Neural-network predictions for materials that may not exist (not calculations).

At the ML-r2SCAN+rVV10 level, monoclinic TiO (001)/half-Heusler DyNiSb (110) (remark: this method failed a lab check) shows a work of separation of 1.98 J/m².

At the ML-r2SCAN+rVV10 level, R-3m Bi(0001) on F-43m ZnS(100) (remark: this method failed a lab check) shows a work of separation of 0.38 J/m².

According to ML-r2SCAN+rVV10, Pm-3m RuAl(110) on R-3m NaErS2(10-14) (remark: this method failed a lab check) has a work of separation of 1.37 J/m².

At the ML-r2SCAN+rVV10 level, trigonal Ta₂C (0001)/hexagonal NbAu₂ (101̄0) (remark: this method failed a lab check) shows a work of separation of 5.26 J/m².

According to ML-r2SCAN+rVV10, tetragonal VNi₃ (001)/NaCl-type GdSb (100) (remark: this method failed a lab check) has a work of separation of 2.71 J/m².

At the ML-r2SCAN+rVV10 level, body-centered cubic Na (110)/cubic SnSe (111) (remark: this method failed a lab check) shows a work of separation of 0.82 J/m².

At the ML-r2SCAN+rVV10 level, orthorhombic LiC (011)/orthorhombic Sb₂Se₃ (101), fit 2 (remark: this method failed a lab check) shows a work of separation of 0.20 J/m².

According to ML-r2SCAN+rVV10, C2/m TaTe2(20-1) on F-43m AlSb(110) (remark: this method failed a lab check) has a work of separation of 0.23 J/m².

At the ML-r2SCAN+rVV10 level, pyrochlore Lu₂Sn₂O₇ (110)/calcium ferrite-type SrIn₂O₄ (001) (remark: this method failed a lab check) shows a work of separation of 1.46 J/m².

At the ML-r2SCAN+rVV10 level, Pnma GeS(001) on F-43m BeS(100) (remark: this method failed a lab check) shows a work of separation of 0.57 J/m².

According to ML-r2SCAN+rVV10, cubic Pd₃Sn (100)/trigonal SiO₂ (101̄0) (remark: this method failed a lab check) has a work of separation of 2.24 J/m².

At the ML-r2SCAN+rVV10 level, trigonal CaMg₂Sb₂ (0001)/rhombohedral ZrCl₂ (0001) (remark: this method failed a lab check) shows a work of separation of 0.29 J/m².

At the ML-r2SCAN+rVV10 level, hexagonal BN (0001)/zircon-type YVO₄ (100) (remark: this method failed a lab check) shows a work of separation of 0.37 J/m².

At the ML-r2SCAN+rVV10 level, face-centered cubic Au (111)/rhombohedral WSe₂ (0001) (remark: this method failed a lab check) shows a work of separation of 0.62 J/m².

According to ML-r2SCAN+rVV10, fcc Cu (100)/SiO₂ (101) (P4₁2₁2), fit 4 (remark: this method failed a lab check) has a work of separation of 1.95 J/m².

According to ML-r2SCAN+rVV10, P42/mmc PtS(101) on F-43m TaRuSb(110) (remark: this method failed a lab check) has a work of separation of 2.34 J/m².

At the ML-r2SCAN+rVV10 level, P21/m TiS3(001) on P6/mmm SrPd5(0001) (remark: this method failed a lab check) shows a work of separation of 1.76 J/m².

At the ML-r2SCAN+rVV10 level, B3 AlSb (110)/monoclinic TaAs₂ (201̄) (remark: this method failed a lab check) shows a work of separation of 1.23 J/m².

At the ML-r2SCAN+rVV10 level, I-42d AgGaSe2(110) on R-3m RbPrSe2(10-11) (remark: this method failed a lab check) shows a work of separation of 0.44 J/m².

According to ML-r2SCAN+rVV10, cubic ZnTe (110)/tetragonal MgF₂ (110), fit 2 (remark: this method failed a lab check) has a work of separation of 0.28 J/m².

According to ML-r2SCAN+rVV10, monoclinic PbTi₃O₇ (100)/monoclinic InTaO₄ (110) (remark: this method failed a lab check) has a work of separation of 1.21 J/m².

At the ML-r2SCAN+rVV10 level, pyrite-type PtAs₂ (100)/tetragonal KAlF₄ (001) (remark: this method failed a lab check) shows a work of separation of 0.19 J/m².

According to ML-r2SCAN+rVV10, hexagonal La (0001)/cubic YSe (100) (remark: this method failed a lab check) has a work of separation of 1.32 J/m².

At the ML-r2SCAN+rVV10 level, Fm-3m LiCl(100) on Pbcn FeAl3Si2(110) (remark: this method failed a lab check) shows a work of separation of 0.31 J/m².

According to ML-r2SCAN+rVV10, orthorhombic SrSi₆N₈ (010)/rhombohedral NaInS₂ (101̄4), fit 2 (remark: this method failed a lab check) has a work of separation of 0.95 J/m².

According to ML-r2SCAN+rVV10, cubic Cu₃TaS₄ (110)/monoclinic BiO₂ (100) (remark: this method failed a lab check) has a work of separation of 0.87 J/m².

At the ML-r2SCAN+rVV10 level, cubic TiN (100)/trigonal BaMg₂As₂ (101̄1) (remark: this method failed a lab check) shows a work of separation of 0.72 J/m².

At the ML-r2SCAN+rVV10 level, P2/c InNbO4(110) on P63mc CdSe(10-10) (remark: this method failed a lab check) shows a work of separation of 0.57 J/m².

At the ML-r2SCAN+rVV10 level, Fm-3m Ag(111) on I-4 Hg2GeSe4(210) (remark: this method failed a lab check) shows a work of separation of 1.02 J/m².

At the ML-r2SCAN+rVV10 level, cubic MgPd (110)/cubic MgRh₂O₄ (100) (remark: this method failed a lab check) shows a work of separation of 3.20 J/m².

According to ML-r2SCAN+rVV10, tetragonal MoSi₂ (001)/rhombohedral KLaS₂ (0001) (remark: this method failed a lab check) has a work of separation of 0.27 J/m².

According to ML-r2SCAN+rVV10, Pnma IrGe(011) on Fddd SrN6(001) (remark: this method failed a lab check) has a work of separation of 0.60 J/m².